# Approximate values from a learned model for real and hypothetical materials (not calculations)

ML-DD-RSH-CAM predicts that a Cd-on-Sb antisite defect in triclinic Zn3CdSi4Sb8 (space group No. 1) (remark: further charges may be stable) has a (−1/0) thermodynamic transition level above the valence band edge of 0.45 eV.
ML-r2SCAN with HSE06 band edges predicts that N at the O position in triclinic Ca2(Se2O5)(SeO3) (space group No. 2) (remark: further charges may be stable) has a (−1/0) thermodynamic transition level above the valence band edge of 2.19 eV.
ML-DD-RSH-CAM predicts that Na at the Ca position in monoclinic Ca3Al2P4 (space group No. 15) (remark: further charges may be stable) has a (−1/0) thermodynamic transition level above the valence band edge of 0.01 eV.
ML-DD-RSH-CAM predicts that a vacancy on the K sublattice in rhombohedral K2Sr2Te3 (space group No. 166) (remark: further charges may be stable) has a (−1/0) thermodynamic transition level above the valence band edge of 0.70 eV.
ML-HSE06 gives Li at the Be position in cubic BeSe (space group No. 216) (remark: further charges may be stable) a (−1/0) thermodynamic transition level above the valence band edge of 0.31 eV.
ML-r2SCAN with HSE06 band edges gives interstitial In in InAl3O6 (space group Pbcn) (remark: further charges may be stable) a (−1/0) thermodynamic transition level above the valence band edge of 4.89 eV.
ML-HSE06 predicts that Fe at the Be position in orthorhombic BeSiN2 (space group No. 33) (remark: further charges may be stable) has a (−1/0) thermodynamic transition level above the valence band edge of 4.87 eV.
ML-r2SCAN with HSE06 band edges predicts that Mg at the Ga position in tetragonal Sr2CuGaO3S (space group No. 129) (remark: further charges may be stable) has a (−1/0) thermodynamic transition level above the valence band edge of 0.13 eV.
ML-HSE06 gives Cr at the Sn position in tetragonal ZnSnP2 (space group No. 122) (remark: further charges may be stable) a (−1/0) thermodynamic transition level above the valence band edge of 0.66 eV.
ML-HSE06 gives Zn vacancy in Mg4ZnS5 (space group P21) (remark: further charges may be stable) a (−1/0) thermodynamic transition level above the valence band edge of 1.56 eV.
ML-DD-RSH-CAM gives Li at the Mg position in alpha-MgSO4 (remark: further charges may be stable) a (−1/0) thermodynamic transition level above the valence band edge of 2.61 eV.
ML-r2SCAN with HSE06 band edges predicts that Zr on Bi's site in BiGaTeO6 (space group P312) (remark: further charges may be stable) has a (−1/0) thermodynamic transition level above the valence band edge of 2.65 eV.